Surrogate-model predictions

## Pnma Ir3Si4(100) on R-3m Ca2PI(0001)
estimated r²SCAN+rVV10 results
remark: this method failed a lab check: work of separation
work of separation (WoS): 0.36 J/m2

## I4/mcm Nb5Ge3(110) on Cmcm BaPd(111)
estimated r²SCAN+rVV10 results
work of separation (WoS): 2.19 J/m2

## Fm-3m NdSe(100) on C2/m CuAl(001)
estimated r²SCAN+rVV10 results
work of separation (WoS): 1.76 J/m2

## P6/mmm ScB2(10-11) on Pm-3m YbHg(110)
estimated r²SCAN+rVV10 results
work of separation (WoS): 2.23 J/m2

## rhombohedral InF₃(101̄4)/antiperovskite Sr₃BiN(110) junction
estimated r²SCAN+rVV10 results
work of separation (WoS): 1.9 J/m2

## orthorhombic CuTe(001)/rhombohedral Y₂C(0001) junction
estimated r²SCAN+rVV10 results
work of separation (WoS): 2.12 J/m2

## Pnma SrNbO3(010) on P63/mmc Nb2GaC(0001)
estimated r²SCAN+rVV10 results
work of separation (WoS): 2.94 J/m2

## Pm-3m HfIr3(100) on Im-3m Mo(100)
estimated r²SCAN+rVV10 results
work of separation (WoS): 5.79 J/m2

## cubic ScN(100)/tetragonal InGaSb₂(100) [zincblende (110)] junction
estimated r²SCAN+rVV10 results
work of separation (WoS): 0.52 J/m2

## B2 TiTc(100)/trigonal Ag₂F(011̄1) junction
estimated r²SCAN+rVV10 results
work of separation (WoS): 3.09 J/m2

## P4/mmm MnPt(110) on Pm-3m TlBr(110)
estimated r²SCAN+rVV10 results
remark: this method failed a lab check: work of separation
work of separation (WoS): 0.95 J/m2

## fcc Cu(111)/rhombohedral GeTe(112̄0) junction
estimated r²SCAN+rVV10 results
remark: this method failed a lab check: work of separation
work of separation (WoS): 1.56 J/m2

## Fm-3m Ni(100) on I41/a CaWO4(001)
estimated r²SCAN+rVV10 results
remark: this method failed a lab check: work of separation
work of separation (WoS): 1.21 J/m2

## P4/mmm FePd(001) on Cmc21 Bi2SiO5(110)
estimated r²SCAN+rVV10 results
remark: this method failed a lab check: work of separation
work of separation (WoS): 2.26 J/m2

## hexagonal SrAg₅(112̄1)/rhombohedral Al₂O₃(011̄2) junction
estimated r²SCAN+rVV10 results
remark: this method failed a lab check: work of separation
work of separation (WoS): 1.02 J/m2

## trigonal Sc₂C(0001)/C15 YNi₂(110) junction
estimated r²SCAN+rVV10 results
work of separation (WoS): 3.01 J/m2